# Properties predicted by machine learning for possibly hypothetical materials (not first-principles results)

- TiSn2O4 (space group No. 135): ML-r2SCAN predicted energy gap 1.23 eV
- Ta3V3C (space group No. 227), (111) surface plane: an ML model of the study of adsorption in HSE06+D4 (starting from r²SCAN's structures) CO adsorption energy (HSE06+D4) -3.81 eV
- Sr2LuZn14Ga (space group No. 221), (111) surface plane: ML-r2SCAN vacuum work function 3.59 eV
- Si0.4Y0.39Al0.21Ox glass: ML-r²SCAN with HSE06's shift (remark: a learned potential made the glass; this method failed a lab check) predicted Tauc optical gap 6.27 eV
- AgGaPd6O8 (space group No. 200): ML-r2SCAN (remark: without LO-TO splitting) ω_max(Γ) 607 cm^-1
- BeAl2VO6 (space group No. 14): ML-r²SCAN+U and HSE06 high-frequency dielectric constant 4.06
- Mo (space group Im-3m), dilute Sn solute: ML-r2SCAN solution energy relative to the elemental solute 0.58 eV
- KY3F10 (space group No. 225): ML-HSE06 high-frequency dielectric constant 2.26
- La4Rh7Bi6 (space group No. 229): ML-r2SCAN plasma frequency ω_p 2.47 eV
- La2Mg2Sb3 (space group No. 12): ML-r2SCAN bulk modulus K 49.9 GPa
- CuPd(110) on Ta-ended TaN(10−12) (tungsten carbide structure): ML-r²SCAN+rVV10 (remark: this method failed a lab check) work of separation W_sep 4.21 J m-2
- interface of AlP1−xSbx (x = 0.1875) with In0.3125Ga0.6875As0.75Sb0.25, (001) orientation, at the in-plane lattice constant of GaSb: ML-HSE06+SOC (remark: this method failed a lab check) conduction-band offset (second layer minus the first layer) -0.29 eV
- Pd, isolated Y solute atom: ML-r2SCAN solution energy relative to the elemental solute -3.40 eV
- Na3Li3NiO4 (space group No. 9): ML-r²SCAN+U effective hole mass 15.0 m_0
- LiGdTe2 (space group No. 26), (010) surface plane: ML-r2SCAN surface energy γ 0.32 J m-2
- Ti2N(210) (P42/mnm)/CuCrO2(1-102) (R-3m): ML-r²SCAN+rVV10 with HSE06 band edges (remark: this method failed a lab check) n-type Schottky barrier height 1.43 eV